Predictions of a model fitted to DFT for possibly hypothetical materials

ML-DFT-r2SCAN gives FeIr4LaGa2 [P4/mmm] a universal anisotropy index of 0.73. ML-DFT-r2SCAN gives Ag13Cd3 [Amm2] a plasmonic quality −ε1/ε2 at 633 nm of 5.48. ML-r2SCAN+U gives VO(TeO3) [P21/c] an elastic constant (C11) of 140 GPa. ML-DFT-r2SCAN predicts that MgAl24P [P-6] has a resistivity times mean free path along best axis of 8.8 ×10⁻¹⁶ Ω m². ML-r2SCAN+rVV10 predicts that ScZrAs2 [I41/amd] has an absorption of a small sphere in water (400 to 700 nm) of 12.4 μm²/μm³. ML-r2SCANh, of the electrons alone, at long wavelengths predicts that Sr4Ta2O9 [P63/m] has a birefringence of 0.081. ML-r2SCAN + SOC predicts that GeOS [Pmm2] has a conduction spin splitting coefficient α of 0.0749 eV Å. ML-DFT-r2SCAN gives V2Fe3Sb2 [R3m] a resistivity times mean free path of 69 ×10⁻¹⁶ Ω m². ML-r2SCAN+rVV10 shifted to the HSE06 gap gives La2Pr3C2Cl8 [P-1] a birefringence at long wavelengths of 0.48. ML-r2SCAN+rVV10 predicts that a neutral Al vacancy in MgAl3As3Te [Pmc21] (Al-rich) has a unrelaxed formation energy of 4.59 eV. ML-DFT-r2SCAN predicts that MgRhNiGe [F-43m] has a reflectance (633 nm) of 44.2 %. ML-DFT-r2SCAN gives Sc3Ba3CuTe2 [P-62m] a density of 5.06 g/cm³.